Machine-learning estimates, not calculations

{"compound": "Pnnm Ti2Se(100) grown on Fm-3m Fe3Al(111)", "method": "surrogate r²SCAN+rVV10", "work of separation [J/m²]": 3.46}
{"compound": "Pm-3m LaZn(100) grown on R-3m PtCoO2(01-12)", "method": "surrogate r²SCAN+rVV10", "work of separation [J/m²]": 3.2}
{"compound": "C2/c VS4(11-1) grown on R-3m RbHoS2(10-14)", "method": "surrogate r²SCAN+rVV10", "work of separation [J/m²]": 0.34}
{"compound": "P63/mmc V2AlC(0001) on P42/mnm FeGa3(111)", "method": "surrogate r²SCAN+rVV10", "remark": "this method failed a lab check: work of separation", "work of separation [J/m²]": 3.93}
{"compound": "R-3c Al2O3(01-12) grown on I4/mmm BaO2(110)", "method": "surrogate r²SCAN+rVV10", "work of separation [J/m²]": 1.12}
{"compound": "P6/mmm BaAg5(0001) grown on R-3m B13C2(01-12)", "method": "surrogate r²SCAN+rVV10", "work of separation [J/m²]": 2.46}
{"compound": "I4/mmm MoSi2(001) grown on Pm-3m TiRe(100)", "method": "surrogate r²SCAN+rVV10", "work of separation [J/m²]": 6.93}
{"compound": "Pm-3m Ti3AlC(100) grown on Fm-3m TaN(100)", "method": "surrogate r²SCAN+rVV10", "work of separation [J/m²]": 3.22}
{"compound": "I41md NbP(001) grown on R-3c Al2O3(0001)", "method": "surrogate r²SCAN+rVV10", "remark": "this method failed a lab check: work of separation", "work of separation [J/m²]": 1.74}
{"compound": "Pnma NiGe(011) on I4/mcm Nb5Si3(100)", "method": "surrogate r²SCAN+rVV10", "work of separation [J/m²]": 3.44}
{"compound": "Fm-3m Li2Se(111) on Immm Rb2PtS2(011)", "method": "surrogate r²SCAN+rVV10", "work of separation [J/m²]": 0.38}
{"compound": "P42/mnm MgTa2O6(101) grown on P42/mnm TiO2(110)", "method": "surrogate r²SCAN+rVV10", "work of separation [J/m²]": 0.4}
{"compound": "Pd(001)/Mo-terminated rhombohedral MoB2-type MoB2(0001) stack", "method": "surrogate r²SCAN+rVV10", "remark": "this method has passed no lab check, and failed one on pairs that react", "work of separation [J/m²]": 5.04}
{"compound": "P42/mnm RuO2(110) grown on F-43m ZnTe(110)", "method": "surrogate r²SCAN+rVV10", "remark": "this method failed a lab check: work of separation", "work of separation [J/m²]": 0.68}
{"compound": "Pnma YCrO3(001) on Pnma YScO3(001)", "method": "surrogate r²SCAN+rVV10", "work of separation [J/m²]": 3.7}
{"compound": "P-3m1 HfSe2(0001) grown on Fm-3m K2Te(111)", "method": "surrogate r²SCAN+rVV10", "work of separation [J/m²]": 0.24}
{"compound": "P-6m2 MoC(11-20) grown on R-3m BaNiF6(11-20)", "method": "surrogate r²SCAN+rVV10", "remark": "this method failed a lab check: work of separation", "work of separation [J/m²]": 2.62}
{"compound": "Fm-3m TiN(100) grown on I-42d AgGaS2(101)", "method": "surrogate r²SCAN+rVV10", "remark": "this method failed a lab check: work of separation", "work of separation [J/m²]": 0.92}
{"compound": "Pm-3m LaSn3(100) on Fm-3m Pb(110)", "method": "surrogate r²SCAN+rVV10", "work of separation [J/m²]": 1.18}
{"compound": "P63/mmc WS2(0001) on I-42d ZnGeAs2(101)", "method": "surrogate r²SCAN+rVV10", "work of separation [J/m²]": 0.22}
{"compound": "Im-3m V(110) on Pm-3m YPd3(100)", "method": "surrogate r²SCAN+rVV10", "work of separation [J/m²]": 4.45}
{"compound": "P4/mmm MnIr(110) grown on Pm-3m TmAu(110)", "method": "surrogate r²SCAN+rVV10", "work of separation [J/m²]": 3.34}
{"compound": "Fm-3m Pb(110) grown on P2/c YTaO4(001)", "method": "surrogate r²SCAN+rVV10", "remark": "this method failed a lab check: work of separation", "work of separation [J/m²]": 0.43}
{"compound": "Im-3m Ta(100) on I4/mcm Ta2B(101)", "method": "surrogate r²SCAN+rVV10", "work of separation [J/m²]": 5.18}